Properties predicted by machine learning:

crystal, space group, case, functional, remark, result
Ba2TiO4, P21/c, "interstitial H, in the growth that favours it most", ML-r2SCAN with HSE06 band edges, further charges may be stable, formation energy (EF = Eg/2) 0.8 eV
Zn6Y2Se6S3, "Cmc2_1, orthorhombic", "Li_i, growth conditions most conducive to defect formation", ML-r2SCAN with HSE06 band edges, further charges may be stable, formation energy (EF = Eg/2) 0.0 eV
ordered Ba0.25Sr0.75TiO3, "P4/mmm, tetragonal", H_i, "an ML model of the study of a defect (r2SCAN, against HSE06's band edges)", further charges may be stable, E_f(defect) at EF = (EV + EC)/2 for the most favorable chemical potentials 0.3 eV
Mg2N2O7, "C2/m, monoclinic", "O_i, growth conditions most conducive to defect formation", ML-r2SCAN with HSE06 band edges, further charges may be stable, formation energy (EF = Eg/2) 2.4 eV